Neural-network predictions for known or invented materials (not simulated directly):

[ML-r2SCAN+rVV10] TiAl3(001) [I4/mmm]/Mo3Al2C(100) [P4132] (remark: this method failed a lab check): work of separation = 4.07 J/m²
[ML-r2SCAN+rVV10] Mg2Si(111) [Fm-3m]/BPO4(100) [I-4] (remark: this method failed a lab check): work of separation = 0.30 J/m²
[ML-r2SCAN+rVV10] VNi3(112) [I4/mmm]/HfSe3(001) [P21/m] (remark: this method failed a lab check): work of separation = 1.71 J/m²
[ML-r2SCAN+rVV10] CaGe2O5(100) [P-1]/PbSe(100) [Fm-3m] (remark: this method failed a lab check): work of separation = 0.59 J/m²
[ML-r2SCAN+rVV10] LaAlO3(0001) [R-3c]/PbF2(111) [Fm-3m] (remark: this method failed a lab check): work of separation = 1.31 J/m²
[ML-r2SCAN+rVV10] HfSiO4(100) [I41/amd]/Rb2O(111) [Fm-3m] (remark: this method failed a lab check): work of separation = 0.37 J/m²
[ML-r2SCAN+rVV10] Sb2Se3(100) [Pnma]/Si3Ge(112) [P-4m2] [diamond structure (110)] (remark: this method failed a lab check): work of separation = 1.05 J/m²
[ML-r2SCAN+rVV10] CuI(110) [F-43m]/CuAlTe2(110) [I-42d] (remark: this method failed a lab check): work of separation = 0.76 J/m²
[ML-r2SCAN+rVV10] AgGaTe2(101) [I-42d]/FeNi(101) [P4/mmm] (remark: this method failed a lab check): work of separation = 1.82 J/m²
[ML-r2SCAN+rVV10] Cu2O(110) [Pn-3m]/BaMg2As2(0001) [P-3m1] (remark: this method failed a lab check): work of separation = 1.88 J/m²
[ML-r2SCAN+rVV10] Zn2SnO4(001) [Imma] [spinel (100)]/SrF2(110) [Fm-3m] (remark: this method failed a lab check): work of separation = 0.97 J/m²
[ML-r2SCAN+rVV10] ZrO2(100) [P42/nmc]/BaSiN2(010) [Cmce] (remark: this method failed a lab check): work of separation = 0.83 J/m²
[ML-r2SCAN+rVV10] LiF(100) [Fm-3m]/Cu(110) [Fm-3m], coincidence cell 4 (remark: this method failed a lab check): work of separation = 0.57 J/m²
[ML-r2SCAN+rVV10] CaSnO3(001) [Pnma]/InAs(110) [F-43m] (remark: this method failed a lab check): work of separation = 1.14 J/m²
[ML-r2SCAN+rVV10] MoB(001) [I41/amd]/Ba2ZrS4(001) [I4/mmm] (remark: this method failed a lab check): work of separation = 1.06 J/m²
[ML-r2SCAN+rVV10] ZrTe(11-20) [P-6m2]/SnTe(100) [Fm-3m] (remark: this method failed a lab check): work of separation = 1.13 J/m²
[ML-r2SCAN+rVV10] Ti2InN(0001) [P63/mmc]/4H SiC(0001)B, coincidence cell 2 (remark: this method failed a lab check): work of separation = 5.70 J/m²
[ML-r2SCAN+rVV10] F-43m InP(111)B on Cmc21 MoP2(111) (remark: this method failed a lab check): work of separation = 1.85 J/m²
[ML-r2SCAN+rVV10] ScPtSb(110) [F-43m]/ZrSi(001) [Cmcm] (remark: this method failed a lab check): work of separation = 2.23 J/m²
[ML-r2SCAN+rVV10] P213 CoSi(110) on Pm-3m TmAu(111) (remark: this method failed a lab check): work of separation = 2.87 J/m²
[ML-r2SCAN+rVV10] MoP(0001) [P-6m2]/RuO2(110) [P42/mnm] (remark: this method failed a lab check): work of separation = 4.04 J/m²
[ML-r2SCAN+rVV10] YSi(111) [Cmcm]/TiGe2(010) [Fddd], coincidence cell 4 (remark: this method failed a lab check): work of separation = 2.08 J/m²
[ML-r2SCAN+rVV10] Ag3Sn(100) [Pmmn]/CaNb2O4(010) [Pbcm] (remark: this method failed a lab check): work of separation = 1.06 J/m²
[ML-r2SCAN+rVV10] R-3m PtCoO2(0001) on Pm-3n Cr3Si(100), fit 2 (remark: this method failed a lab check): work of separation = 6.41 J/m²